{"compound": "RuInSmSrO6", "space_group": "P2_1/c", "system": "at 300 K", "method": "ML-DFT (r2SCAN)", "isotopically pure lattice thermal conductivity [W/(m K)]": 3.9}
{"compound": "TbNaP2S6", "space_group": "P-1", "method": "ML-DFT (r2SCAN)", "mean lattice thermal conductivity with one isotope of each element at 300 K by the Boltzmann equation in r2SCAN [W/(m K)]": 0.82}
{"compound": "CuScSe2", "space_group": "P2_1/c", "system": "at 300 K", "method": "ML-DFT (r2SCAN)", "isotopically pure lattice thermal conductivity [W/(m K)]": 1.74}
{"compound": "PaInSe4", "space_group": "P2/c", "system": "at 300 K", "method": "ML-DFT (r2SCAN)", "isotopically pure lattice thermal conductivity [W/(m K)]": 1.32}
{"compound": "Sn8TiSeO20", "space_group": "Cmm2", "system": "temperature: 300", "method": "ML-DFT (r2SCAN)", "mean lattice thermal conductivity with one isotope of each element at 300 K by the Boltzmann equation in r2SCAN [W/(m K)]": 13.0}
{"compound": "WCa2O3", "space_group": "P-1", "system": "at 300 K", "method": "ML-DFT (r2SCAN)", "isotopically pure lattice thermal conductivity [W/(m K)]": 7.5}
{"compound": "VMn2AsO6", "space_group": "P2_1/c", "system": "at 300 K", "method": "ML-r2SCAN+U", "isotopically pure lattice thermal conductivity [W/(m K)]": 5.4}
{"compound": "Ni2TiSi2O8", "space_group": "Pc", "system": "at 300 K", "method": "ML-r2SCAN+U", "isotopically pure lattice thermal conductivity [W/(m K)]": 8.4}
{"compound": "Ga2Ge2TeSe", "space_group": "R3m", "system": "at 300 K", "method": "ML-r2SCAN+rVV10", "isotopically pure lattice thermal conductivity [W/(m K)]": 14.5}
{"compound": "BeBaO2", "space_group": "Pna2_1", "system": "at 300 K", "method": "ML-DFT (r2SCAN)", "isotopically pure lattice thermal conductivity [W/(m K)]": 2.73}
{"compound": "V8S7", "space_group": "Pm", "system": "at 300 K", "method": "ML-DFT (r2SCAN)", "isotopically pure lattice thermal conductivity [W/(m K)]": 7.1}
{"compound": "TcZr7O16", "space_group": "P1", "system": "at 300 K", "method": "ML-DFT (r2SCAN)", "isotopically pure lattice thermal conductivity [W/(m K)]": 6.9}
{"compound": "Mo2ScNaO8", "space_group": "C2/c", "system": "at 300 K", "method": "ML-DFT (r2SCAN)", "isotopically pure lattice thermal conductivity [W/(m K)]": 2.15}
{"compound": "CaB5O7F3", "space_group": "Cmc2_1", "system": "temperature: 300", "method": "ML-DFT (r2SCAN)", "mean lattice thermal conductivity with one isotope of each element at 300 K by the Boltzmann equation in r2SCAN [W/(m K)]": 1.90}
{"compound": "Y3Pr3La2Te12", "space_group": "P2_13", "method": "ML-DFT (r2SCAN)", "mean lattice thermal conductivity with one isotope of each element at 300 K by the Boltzmann equation in r2SCAN [W/(m K)]": 0.57}
{"compound": "CdSb-type zinc monoarsenide", "system": "at 300 K", "method": "ML-r2SCAN+rVV10", "isotopically pure lattice thermal conductivity [W/(m K)]": 3.6}